{"compound": "Nb7ZrN12", "space_group": "#1", "system": "neutral vacancy on the nitrogen sublattice (V_N), N-rich", "method": "ML-r2SCAN meta-GGA", "formation energy [eV]": 1.3}
{"compound": "Sn5Zn5O14", "space_group": "#40", "method": "ML-r2SCAN meta-GGA", "shear modulus [GPa]": 57}
{"compound": "Al(C) alloy at 900 K", "method": "ML-r2SCAN meta-GGA", "free energy of segregation to grain boundaries [eV]": -0.4}
{"compound": "Ca8Mn8Si7Ge", "space_group": "#187", "method": "ML-r2SCAN meta-GGA", "bulk modulus [GPa]": 57}
{"compound": "K3V2AsO8", "space_group": "#1", "system": "migration of the oxygen vacancy, ion charge: -2, path: the easiest", "method": "ML-r2SCAN on a learned potential's paths", "migration barrier [eV]": 0.5}
{"compound": "barium metaniobate (BaNb2O6)", "space_group": "#83", "system": "(210) face, from the bulk band edges", "method": "ML-HSE06 hybrid DFT", "ionization potential [eV]": 7.2}
{"compound": "Na3Y3US8", "space_group": "R-3m", "system": "interstitial Y", "method": "ML-DD-RSH-CAM", "remark": "further charges may be stable", "transition level above valence band (+1/0) [eV]": 3.0}
{"compound": "Co4NiPt4(100)", "space_group": "#12", "method": "ML-r2SCAN meta-GGA", "work function [eV]": 4.9}
{"compound": "CsDySiS4", "space_group": "#19", "method": "ML-r2SCAN meta-GGA", "hole mass [m_e]": 2.1}
{"compound": "C8H5F6NO4Se2", "space_group": "#43", "method": "ML-r2SCAN+rVV10", "electron effective mass [m_e]": 6}
{"compound": "glassy GeSiSe (atomic ratio Ge:Si:Se = 27:37:36)", "method": "ML-r2SCAN+rVV10", "remark": "a learned potential made the glass", "density [g/cm³]": 3.9}
{"compound": "glassy Nb16.3Ge9Zn8O66.7", "method": "ML-r2SCAN meta-GGA", "remark": "a learned potential made the glass", "static dielectric constant": 15}